Rough figures, taken from calculations and perturbed at random.

The value we adopt for the approximate r2SCAN maximum E_saddle among steps that move the dopant of V_Co-mediated Cu_Co diffusion in hcp Co (P63/mmc) is about 0.88 eV.
According to approximate r2SCAN, the maximum E_saddle among steps that move the dopant for V_N-mediated O_N diffusion in rock-salt TiN (Fm-3m) equals 2.57 eV.
Next is V_Ti-mediated Ag_Ti diffusion in hcp Ti (P63/mmc), where approximate r2SCAN puts the maximum E_saddle among steps that move the dopant at 0.4 eV.
For a system consisting of V_N-mediated O_N diffusion in β-Si3N4 (P63/m, +2 charge state) (remark: At the highest saddle the closed shell isn't the lowest electronic state), the approximate r2SCAN maximum E_saddle among steps that move the dopant is about 4.63 eV.
For the maximum E_saddle among steps that move the dopant for V_O-mediated S_O diffusion in bixbyite In2O3 (Ia-3, +2 charge state), the approximate r2SCAN value is about 2.74 eV.
For the maximum E_saddle among steps that move the dopant for B migration by the vacancy mechanism in SiC (F-43m, 3C, on C's site, paired with a vacancy of C, charge +1), the approximate HSE06 value is about 3.98 eV.
The predicted maximum E_saddle among steps that move the dopant for V_Ga-mediated Fe_Ga diffusion in wurtzite GaN (P63mc, -3 charge state, unpaired electrons: 5), using approximate r2SCAN, is 1.2 eV.
Going by approximate r2SCAN, the maximum E_saddle among steps that move the dopant for Cl migration by the vacancy mechanism in GeO2 (P3121, α-quartz, on O's site, paired with a vacancy of O, charge +3) (remark: The guest and the vacancy have formal charges of one sign, so they may repel, and be kept together only by the definition) should be about 1.5 eV.
For a system consisting of Cu migration by the vacancy mechanism in CdTe (F-43m, zinc-blende, on Cd's site, paired with a vacancy of Cd, charge -3) (remark: The guest and the vacancy have formal charges of one sign, so they may repel, and be kept together only by the definition), the approximate HSE06 maximum E_saddle among steps that move the dopant is 0.67 eV.
The short answer is that the approximate r2SCAN maximum E_saddle among steps that move the dopant for V_Al-mediated Si_Al diffusion in θ-Al2O3 (C2/m, -2 charge state) is 3.4 eV.
Our approximate r2SCAN estimate of the maximum E_saddle among steps that move the dopant for Sn migration by the vacancy mechanism in SiC (P63mc, 4H, on Si's site, paired with a vacancy of Si, charge -2, unpaired electrons: 2) is 1.82 eV.
For V_C-mediated N_C diffusion in 3C-SiC (F-43m, +1 charge state), the maximum E_saddle among steps that move the dopant expected from approximate r2SCAN is 3.74 eV.
